Estimates for ideal, clean interfaces

With ML-r2SCAN+rVV10, we obtain for TiAl (101) (P4/mmm) on top of Ni$_{2}$B (101) (I4/mcm) a work of separation of 4.5 J/m². Calculations on Rb$_{2}$O (110) (Fm$\bar{3}$m) on top of InGaAs$_{2}$ (100) (P$\bar{4}$m2) [zincblende (110)] with ML-r2SCAN+rVV10 yield a work of separation of 0.8 J/m². Calculations on Cu$_{3}$Al (100) (Pmmn) on top of Ca$_{2}$SiO$_{4}$ (100) (Pnma) with ML-r2SCAN+rVV10 (remark: this method failed a lab check: work of separation) yield a work of separation of 0.9 J/m². Calculations on Ti$_{5}$Si$_{4}$ (100) (P4$_{1}$2$_{1}$2) on top of Sn (100) (I4$_{1}$/amd) with ML-r2SCAN+rVV10 yield a work of separation of 2.3 J/m². With ML-r2SCAN+rVV10, we obtain for Ga (111) (Cmce) on top of PtSi (100) (Pnma) a work of separation of 2.3 J/m². Calculations on InGaSb$_{2}$ (100) (P$\bar{4}$m2) [zincblende (110)] on top of Cu$_{2}$GeS$_{3}$ (010) (Cc) with ML-r2SCAN+rVV10 yield a work of separation of 0.6 J/m². Calculations on TmIn$_{3}$ (100) (Pm$\bar{3}$m) on top of MgPd (100) (Pm$\bar{3}$m) with ML-r2SCAN+rVV10 yield a work of separation of 3.1 J/m². With ML-r2SCAN+rVV10, we obtain for YIr$_{2}$ (110) (Fd$\bar{3}$m) on top of ZnSiN$_{2}$ (010) (Pna2$_{1}$) (remark: this method failed a lab check: work of separation) a work of separation of 2.4 J/m². Calculations on Pm-3m YPd3(100) on P63/mmc Hf3Al3C5(0001) with ML-r2SCAN+rVV10 yield a work of separation of 4.2 J/m². Calculations on ZnRh$_{2}$O$_{4}$ (100) (Fd$\bar{3}$m) on top of Sr$_{3}$As$_{4}$ (110) (Fdd2) with ML-r2SCAN+rVV10 yield a work of separation of 2.7 J/m². With ML-r2SCAN+rVV10, we obtain for YMg (110) (Pm$\bar{3}$m) on top of InSb (110) (F$\bar{4}$3m) (remark: this method failed a lab check: work of separation) a work of separation of 1.7 J/m². Calculations on NbAu$_{2}$ (11$\bar{2}$0) (P6/mmm) on top of CeO$_{2}$ (111) (Fm$\bar{3}$m) with ML-r2SCAN+rVV10 (remark: this method failed a lab check: work of separation) yield a work of separation of 2 J/m². With ML-r2SCAN+rVV10, we obtain for Mg (0001) (P6$_{3}$/mmc) on top of YIr$_{2}$ (111) (Fd$\bar{3}$m) a work of separation of 2.8 J/m². Calculations on ScB$_{2}$ (10$\bar{1}$1) (P6/mmm) on top of WS$_{2}$ (0001) (P6$_{3}$/mmc) with ML-r2SCAN+rVV10 (remark: this method failed a lab check: work of separation) yield a work of separation of 0.7 J/m². Calculations on Pnma GeS(100) on P42/mnm GeO2(101) with ML-r2SCAN+rVV10 yield a work of separation of 0.4 J/m². With ML-r2SCAN+rVV10, we obtain for I4/mmm TiAl3(112) on Pnma BaBr2(001) (remark: this method failed a lab check: work of separation) a work of separation of 0.5 J/m².